Estimates, from a fitted model

Example 2.3. CoCr₄KO₈ has an ML-estimated elastic stiffness constant C11 of 270 GPa.